* (010)-oriented KCd3AuO5 surface (space group Cm, no. 8): ML-r2SCAN IP 4.74 eV
* melt-quenched amorphous Ti0.47Si0.45Y0.08O1.96: an ML model of a learned potential mass density 3.24 g cm⁻³
* melt-quenched amorphous B5Ge34Se61: ML-r²SCAN+rVV10 (remark: a learned potential made the glass) mass density 4.27 g cm⁻³
* Cmc2_1 Ca3Ti2O7 (100)/I-42d MgSiAs2 (100) stack: ML-r²SCAN+rVV10 with HSE06 band edges valence band step from MgSiAs2 to Ca3Ti2O7 -2.83 eV
* Be2CuO3 (space group P3c1, no. 158), temperature: 300: ML-r2SCAN isotopically pure average lattice thermal conductivity at 300 K (r2SCAN, BTE) 39 W/m-K
* amorphous Ta1O1.52N0.65 on monolayer MoS2: ML-r²SCAN with hybrid band edges (remark: a learned potential made the glass; this method failed a lab check) conduction band step from MoS2 to Ta1O1.52N0.65 0.68 eV
* SrAg6Al2 (space group P4/mmm, no. 123): ML-r2SCAN predicted electronic band gap 0.00 eV
* P-3m1 Nd2O2Se(01-11) on Cc Cu2SiSe3(010): ML-r²SCAN+rVV10 (remark: this method failed a lab check) work per unit area to separate the interface into two free surfaces 0.79 J m-2
* (101)-oriented CdZn2Sb2 surface (space group P4_2/nmc, no. 137): ML-r²SCAN+rVV10 surface energy per unit area 0.48 J m-2
* Ni(111) on WO3(−101) (monoclinic tungsten trioxide structure): ML-r²SCAN+rVV10 with HSE06 band edges barrier height ΦBn 0.00 eV
* Bi2InS4Cl (space group C2/m), (001) surface: ML-r²SCAN+rVV10 surface energy per unit area 0.34 J m-2
* film of F-43m BeS (110) on Pnnm FeSe2 (101): ML-r²SCAN+rVV10 (remark: this method failed a lab check) work per unit area to separate the interface into two free surfaces 0.38 J m-2
* In3BP4 (space group P-43m, no. 215), neutral boron vacancy (V(B)), B-rich limit: ML-r²SCAN+rVV10 defect formation energy 2.67 eV
* P63/mmc BN(0001) on I4/mmm Tb2O2Te(103): ML-r²SCAN+rVV10 (remark: this method failed a lab check) work per unit area to separate the interface into two free surfaces 0.43 J m-2
* B7H8IO (space group C2/c): ML-r²SCAN+rVV10 heat of formation -0.24 eV per atom
* TiN (001) coating on YPO4 (100) (zircon type): ML-r²SCAN+rVV10 (remark: this method failed a lab check) reversible work per unit area to separate the interface into two free surfaces 0.77 J m-2
* CaZn2O3 (space group Cmc2_1, no. 36): ML-HSE06 (remark: without LO-TO splitting) highest Γ-point phonon frequency 571 cm-1
* a-SiO2/a-HfO2 heterostructure with a ternary oxide interlayer of 75 cation% B and 25 cation% Nb: ML-r2SCAN (remark: a learned potential made the glass; this method failed a lab check; the HfO2 is largely crystalline) Vth shift -0.137 V
* CsTaBr6 (space group C2): ML-HSE06 predicted electronic band gap 2.97 eV
* AlGaN2 (000-1) covered by BePd: ML-r²SCAN with HSE06 band edges (remark: this method failed a lab check) barrier height ΦBn 2.10 eV
* BaTiO3 (space group C222_1, no. 20), interstitial hydrogen (H(i)): ML-HSE06 (remark: further charges may be stable) (+1/0) donor level above the valence band 3.51 eV
* a-Al0.8Ge0.2O1.16N0.29 on 4H-SiC: ML-r²SCAN with hybrid band edges (remark: a learned potential made the glass; this method failed a lab check) conduction band step from 4H-SiC to Al0.8Ge0.2O1.16N0.29 0.38 eV
* 2L-InSe: ML-r²SCAN+rVV10 (remark: this method failed a lab check) energy per unit area required to separate the layers 0.240 J m-2
* CaGaON (space group Pca21): ML-r2SCAN CBM effective mass 0.33 m₀
* Ag4HgGe2S7 (space group Cc, no. 9), aluminum on the germanium site (Al(Ge)): ML-HSE06 (remark: further charges may be stable) (0/-1) acceptor level above the valence band 0.07 eV
* (101)-oriented BaTe3 surface (space group P-42_1m, no. 113), from the bulk band edges: ML-r²SCAN+rVV10 IP 4.83 eV
* Ca2Sb2O7 (space group C2/m): ML-r2SCAN heat of formation -2.23 eV per atom
* MgIn2HfO6 (space group R3, no. 146): ML-r2SCAN low-frequency dielectric constant 13.7
* Mo (110)/ML WSSe (Se side down): ML-r²SCAN+rVV10 with HSE06 band edges (remark: this method failed a lab check) barrier height ΦBn 0.89 eV
* YFe4Sn2 (space group P4_2/mnm, no. 136), Fe–Sn antisite pair, charge: 0: ML-r2SCAN E_f (close antisite pair) 1.43 eV
* (010)-oriented Ge2BiAsS5 surface (space group P-1, no. 2): ML-r2SCAN IP 5.81 eV
* ordered Cd0.5Zn1.5I3 (space group P2_1/m, no. 11): ML-G0W0 with spin-orbit coupling predicted electronic band gap 3.53 eV